Machine-learning estimates, not calculations

1. LaAlO3, interstitially diffusing N, q = +3, rhombohedral: ML-predicted HSE06 diffusion barrier 1.12 eV
2. GaP, +4 state of Ta atom at an interstitial site, zinc-blende: ML-predicted r2SCAN migration energy 1.76 eV
3. BN (space group P63/mmc), Bi_i [+3], hexagonal: surrogate HSE06 diffusion barrier 0.75 eV
4. InGaZnO4 (space group P2/m), interstitial B atom, q = -1, ordered crystalline: estimated HSE06 migration barrier 1.58 eV
5. β-Si3N4, +4 state of Hf atom at an interstitial site: ML-estimated r2SCAN rate-limiting migration barrier 0.66 eV
6. GaSb (space group F-43m), Ca_i in the +2 charge state, zinc-blende: ML-r2SCAN activation energy for migration 1.27 eV
7. SnO2 (space group P42/mnm), migration of interstitial Pt, rutile, charge 0: estimated r2SCAN kinetic barrier to long-range diffusion 0.88 eV
8. InGaAs2, mobile interstitial Al, q = +1, ordered zinc-blende: ML-r2SCAN migration barrier 0.95 eV
9. Si, interstitial C atom in charge state -2, diamond-cubic: ML-r2SCAN migration barrier 0.62 eV
10. SiC (space group P63mc), Na substituting C and migrating via a C vacancy [+1], 4H: surrogate HSE06 hopping barrier for long-range diffusion 4.94 eV
11. HfSiO4, 0 state of diffusing Ru interstitials, zircon-type: surrogate r2SCAN diffusion barrier 1.1 eV
12. cuprite Cu2O, mobile interstitial Fe in the +1 charge state: ML-estimated r2SCAN migration energy 0.45 eV
13. Y2O3 (space group Ia-3), +3 state of Au on interstitial sites, bixbyite: surrogate r2SCAN rate-limiting migration barrier 1.47 eV
14. LiTaO3 (space group R3c), Cd migration by the interstitial mechanism, rhombohedral, charge +2: ML-predicted HSE06 long-range migration barrier 1.57 eV
15. polar orthorhombic HfO2, interstitial W atom [+4]: ML-estimated r2SCAN diffusion barrier 2.55 eV
16. In2O3 (space group Ia-3), interstitially diffusing W in charge state +2, bixbyite: ML-r2SCAN migration barrier 1.7 eV